ML estimates for real and hypothetical materials:

When glassy K₀.₆₅Y₀.₃₅O₀.₈₅ is calculated with ML-r²SCAN+rVV10 (remark: a learned potential made the glass), the density is 3.7 g/cm³.